Estimated by a model fitted to DFT

| compound | theory | remark | work of separation [J/m²] |
|---|---|---|---|
| P6/mmm MgB<sub>2</sub> (10-10) with a Cmcm VB (010) overlayer | ML-estimated r2SCAN+rVV10 | - | 7.48 |
| P4/nmm LaCuOS (101) with a Fm-3m AgCl (100) overlayer | ML-estimated r2SCAN+rVV10 | - | 0.93 |
| R-3m PtTe(0001) on F-43m ZnSe(110) | ML-estimated r2SCAN+rVV10 | this method failed a lab check: work of separation | 0.31 |
| Fm-3m RbH (100) with a P-4m2 InGaSb<sub>2</sub> (001) [zincblende (100)] overlayer | ML-estimated r2SCAN+rVV10 | - | 0.55 |
| Pm-3m SrTl (100) with a Fm-3m HfN (100) overlayer | ML-estimated r2SCAN+rVV10 | - | 1.42 |
| P6<sub>3</sub>/mmc CaIn<sub>2</sub>P<sub>2</sub> (10-10) with a P4/mmm MnPd (110) overlayer | ML-estimated r2SCAN+rVV10 | this method failed a lab check: work of separation | 1.6 |
| Fm-3m Rh<sub>2</sub>P (111) with a Fm-3m Rh (111) overlayer | ML-estimated r2SCAN+rVV10 | - | 3.4 |
| Pmmn Cu<sub>3</sub>Sn (001) with a Pm-3m TiRu (110) overlayer | ML-estimated r2SCAN+rVV10 | - | 3.16 |
| Pd(110) (Fm3̄m) on top of RbLaS₂(101̄4) (R3̄m) | ML-estimated r2SCAN+rVV10 | this method failed a lab check: work of separation | 1.49 |
| P6<sub>3</sub>/m Nb<sub>3</sub>S<sub>4</sub> (10-10) with an I4<sub>1</sub>/amd WB (001) overlayer | ML-estimated r2SCAN+rVV10 | - | 2.12 |
| CuPd (110)/TaN-terminated Ta<sub>2</sub>N (11−21) (ε-Fe2N structure) stack | ML-estimated r2SCAN+rVV10 | this method has passed no lab check, and failed one on pairs that react | 3.94 |
| Fm-3m Ag (100) with a P-3m1 TiTe<sub>2</sub> (0001) overlayer | ML-estimated r2SCAN+rVV10 | - | 1.03 |
| Nb (110)/ZrSiO<sub>4</sub> (100) (zircon structure) stack | ML-estimated r2SCAN+rVV10 | this method failed a lab check: a work of adhesion's change between two substrates | 1.63 |
| Im-3m W(110) on P6/mmm ThNi2(10-10) | ML-estimated r2SCAN+rVV10 | - | 4.64 |
| Pb (111)/Mo-terminated Mo<sub>3</sub>Si (110) (A15 structure) stack | ML-estimated r2SCAN+rVV10 | this method has passed no lab check, and failed one on pairs that react | 2.52 |
| R-3m NaTmS<sub>2</sub> (10-14) with a Fm-3m CeO<sub>2</sub> (110) overlayer | ML-estimated r2SCAN+rVV10 | - | 1.26 |
| Fm-3m KCl (100) with a Pnnm PtGe<sub>2</sub> (110) overlayer | ML-estimated r2SCAN+rVV10 | this method failed a lab check: work of separation | 0.25 |
| F-43m GaAs (100) with a Pnma SrZnO<sub>2</sub> (001) overlayer | ML-estimated r2SCAN+rVV10 | - | 1.26 |
| Fm-3m SrO (100) with a Pm-3m YPd<sub>3</sub> (100) overlayer | ML-estimated r2SCAN+rVV10 | this method failed a lab check: work of separation | 1.03 |
| P-3m1 HfTe2(0001) on Pnma LaYO3(100) | ML-estimated r2SCAN+rVV10 | this method failed a lab check: work of separation | 0.51 |
| R-3m RbSmSe<sub>2</sub> (0001) with a P-6m2 TaN (10-11) overlayer | ML-estimated r2SCAN+rVV10 | this method failed a lab check: work of separation | 0.4 |
| I-4 ZnIn<sub>2</sub>Se<sub>4</sub> (100) with a R3m BaTiO<sub>3</sub> (11-20) overlayer | ML-estimated r2SCAN+rVV10 | - | 0.26 |
| Pm-3m TlBr (100) with a Fd-3m ZrMo<sub>2</sub> (100) overlayer | ML-estimated r2SCAN+rVV10 | this method failed a lab check: work of separation | 1.5 |
| Fm-3m PbSe (100) with a P2<sub>1</sub>3 CoSi (100) overlayer | ML-estimated r2SCAN+rVV10 | this method failed a lab check: work of separation | 1.41 |
| Os (0001)/KBr (110) (rock salt structure) stack | ML-estimated r2SCAN+rVV10 | this method failed a lab check: a work of adhesion's change between two substrates | 0.54 |
| Cmcm BaCu<sub>4</sub>S<sub>3</sub> (010) with a Fm-3m Li<sub>2</sub>S (111) overlayer | ML-estimated r2SCAN+rVV10 | - | 0.54 |
| P-3m1 SrZn<sub>2</sub>P<sub>2</sub> (0001) with a R-3c Al<sub>2</sub>O<sub>3</sub> (0001) overlayer | ML-estimated r2SCAN+rVV10 | - | 1.11 |
| Immm K<sub>2</sub>PtS<sub>2</sub> (001) with a P-6m2 LiPd (0001) overlayer | ML-estimated r2SCAN+rVV10 | this method failed a lab check: work of separation | 0.51 |
| Pm-3m TiRe (111) with a P-31c Ti<sub>3</sub>O (0001) overlayer | ML-estimated r2SCAN+rVV10 | - | 5.46 |
| Fm-3m NbN(100) on Pm-3m YAg(111) | ML-estimated r2SCAN+rVV10 | - | 1.88 |
| P6<sub>3</sub>/mmc Tl (10-11) with a Fd-3m Ti<sub>2</sub>C (110) overlayer | ML-estimated r2SCAN+rVV10 | - | 2.59 |
| P-3m1 Ta<sub>2</sub>C (10-10) with a P6<sub>3</sub>/mmc NiAs (10-11) overlayer | ML-estimated r2SCAN+rVV10 | - | 4.43 |